Predictions of a model fitted to DFT for materials that may not exist (not first-principles results).

hexagonal Cr3Sr5O12Cl [#173]
functional: ML-r2SCAN+U shifted to the HSE06 gap
nc(589 nm): 1.93